| Formula | Symmetry | Functional | Imaginary part of the interband dielectric function at 0.5 eV |
|---|---|---|---|
| Cr1 Sc4 Te5 | #87 | ML-r2SCAN | 24.7 |
| Ag1 In2 Ti1 | #123 | ML-r2SCAN | 32.9 |
| Ba1 Cu5 Si2 | #71 | ML-r2SCAN | 42.6 |
| CaTiSi3 | P63/mmc | ML-r2SCAN | 33.4 |
| Cu1 Ru1 Ti2 | #123 | ML-r2SCAN | 42.6 |
| Ce9 In2 Pd4 Y3 | #63 | ML-r2SCAN | 80 |
| BaSrSiSnSb3 | C2/m | ML-r2SCAN | 11.7 |
| Ca3 In8 La21 Mg13 | #140 | ML-r2SCAN | 79 |
| Ca8 Cu2 Hf5 Ru3 | #25 | ML-r2SCAN | 59 |
| Al2 Zn9 Zr1 | #166 | ML-r2SCAN | 74 |
| Ba1 Ca5 Se6 Te6 Zr4 | #59 | ML-r²SCAN+rVV10 | 5.3 |
| Ga1 In4 Ni1 | #141 | ML-r2SCAN | 64 |
| Al20 Ca3 Mg5 Pd10 Sr2 | #38 | ML-r2SCAN | 91 |
| As2 Hf2 Ir5 P3 Zr3 | #225 | ML-r2SCAN | 46 |
| Al4 Nb1 Pd5 | #123 | ML-r2SCAN | 68 |
| U (uranium) | #166 | ML-r2SCAN | 135 |
| Al5 In6 | #12 | ML-r2SCAN | 233 |
| Bi4 Pt3 Si3 Sr1 | #3 | ML-r2SCAN | 20.9 |
| Bi1 In2 La8 | #12 | ML-r2SCAN | 85 |
| Mn2 Si2 Yb1 | #139 | ML-r2SCAN | 35.4 |
| Ir1 Pd1 Zn1 | #164 | ML-r2SCAN | 82 |
| MgAlNi2Sn2 | R3m | ML-r2SCAN | 50 |
| SrZr4Se8 | R-3m | ML-r²SCAN+rVV10 | 3.31 |
| Ga2 In8 Sb1 | #12 | ML-r2SCAN | 188 |